A fitted model's guesses for materials that may not exist.

ML-r2SCAN with spin–orbit coupling predicts that monoclinic P₁₂H₁₂ClNO₅ (P2₁, No. 4) has a spin-splitting energy ΔE (CB) of 0.1 meV.
ML-r2SCAN with spin–orbit coupling gives monoclinic K₂ScBiTe₄ (P2/m, No. 10) a spin-splitting energy ΔE (CB) of 0.0 meV.
ML-r2SCAN with spin–orbit coupling gives tetragonal ordered CuI₀.₅Br₀.₅ (I4̄2d, No. 122) a spin-splitting energy ΔE (CB) of 0.0 meV.
ML-r2SCAN with spin–orbit coupling predicts that monoclinic Co₃U₂O₉ (P2₁/m, No. 11) has a spin-splitting energy ΔE (CB) of 0.0 meV.
ML-r2SCAN with spin–orbit coupling predicts that tetragonal MgCd₂BeSe₄ (I4̄, No. 82) has a spin-splitting energy ΔE (CB) of 0.0 meV.
ML-r2SCAN with spin–orbit coupling gives monoclinic NbSbO₄ (Pc, No. 7) a spin-splitting energy ΔE (CB) of 23.8 meV.
ML-r2SCAN with spin–orbit coupling gives trigonal CaNi₁₄CdO₁₆ (P3̄, No. 147) a spin-splitting energy ΔE (CB) of 0.0 meV.
ML-r2SCAN with spin–orbit coupling gives monoclinic YInGe₂O₇ (P2₁/c, No. 14) a spin-splitting energy ΔE (CB) of 0.0 meV.
ML-r2SCAN with spin–orbit coupling gives triclinic C₁₆H₂₁ClSRu (P1̄, No. 2) a spin-splitting energy ΔE (CB) of 0.0 meV.
ML-r2SCAN with spin–orbit coupling predicts that monoclinic K₆Si₂O₇ (P2₁/c, No. 14) has a spin-splitting energy ΔE (CB) of 0.0 meV.
ML-r2SCAN with spin–orbit coupling predicts that orthorhombic CaB₂O₅ (Pbca, No. 61) has a spin-splitting energy ΔE (CB) of 0.0 meV.
ML-r2SCAN with spin–orbit coupling predicts that orthorhombic RbYBeF₆ (Immm, No. 71) has a spin-splitting energy ΔE (CB) of 0.0 meV.
ML-r2SCAN with spin–orbit coupling predicts that Mg4PoTiO8 (C2/m) has a spin-splitting energy ΔE (CB) of 0.0 meV.
ML-r2SCAN with spin–orbit coupling gives triclinic LiMg₁₄Ni₄TcO₂₀ (P1̄, No. 2) a spin-splitting energy ΔE (CB) of 0.0 meV.
ML-r2SCAN with spin–orbit coupling predicts that orthorhombic Sr₂WO₅ (Pnma, No. 62) has a spin-splitting energy ΔE (CB) of 0.0 meV.
ML-r2SCAN with spin–orbit coupling predicts that rhombohedral C₁₈Li₂₄FeN₁₄O₆ (R3̄, No. 148) has a spin-splitting energy ΔE (CB) of 0.0 meV.
ML-r2SCAN with spin–orbit coupling gives triclinic BiAl₇O₁₂ (P1̄, No. 2) a spin-splitting energy ΔE (CB) of 0.0 meV.
ML-r2SCAN with spin–orbit coupling predicts that orthorhombic Ba₂HfOS₃ (Immm, No. 71) has a spin-splitting energy ΔE (CB) of 0.0 meV.
ML-r2SCAN with spin–orbit coupling predicts that K2Ag2TiTe4 (C222) has a spin-splitting energy ΔE (CB) of 0.0 meV.
ML-r2SCAN with spin–orbit coupling predicts that Cs2Li2GePtS5 (Pc) has a spin-splitting energy ΔE (CB) of 8.6 meV.
ML-r2SCAN with spin–orbit coupling predicts that monoclinic LiClO₂ (Pm, No. 6) has a spin-splitting energy ΔE (CB) of 0.1 meV.
ML-r2SCAN with spin–orbit coupling gives tetragonal Ba₈Sb₅I (I4̄, No. 82) a spin-splitting energy ΔE (CB) of 0.0 meV.
ML-r2SCAN with spin–orbit coupling gives C17H16O4Se (Cc) a spin-splitting energy ΔE (CB) of 0.0 meV.
ML-r2SCAN with spin–orbit coupling gives triclinic C₆H₅NO₅S (P1̄, No. 2) a spin-splitting energy ΔE (CB) of 0.0 meV.
ML-r2SCAN with spin–orbit coupling gives monoclinic ordered Cs₀.₅Rb₀.₅F (C2/m, No. 12) a spin-splitting energy ΔE (CB) of 0.0 meV.
ML-r2SCAN with spin–orbit coupling predicts that orthorhombic C₂₂Na₁₆S₂O₈ (Pbcn, No. 60) has a spin-splitting energy ΔE (CB) of 0.0 meV.
ML-r2SCAN with spin–orbit coupling predicts that Na2Al2Se3S (C2) has a spin-splitting energy ΔE (CB) of 0.0 meV.
ML-r2SCAN with spin–orbit coupling gives monoclinic CaB₂Te₄ (P2₁/c, No. 14) a spin-splitting energy ΔE (CB) of 0.0 meV.
ML-r2SCAN with spin–orbit coupling predicts that monoclinic C₆H₉S₂O₅P (Cc, No. 9) has a spin-splitting energy ΔE (CB) of 0.0 meV.
ML-r2SCAN with spin–orbit coupling predicts that rhombohedral Cs₃Tl₂Cl₉ (R3̄c, No. 167) has a spin-splitting energy ΔE (CB) of 0.0 meV.
ML-r2SCAN with spin–orbit coupling gives triclinic C₂₇H₄₁RbO₈Se (P1, No. 1) a spin-splitting energy ΔE (CB) of 0.0 meV.
ML-r2SCAN with spin–orbit coupling gives rhombohedral Rb₃Ag₅Br₈ (R3̄m, No. 166) a spin-splitting energy ΔE (CB) of 0.0 meV.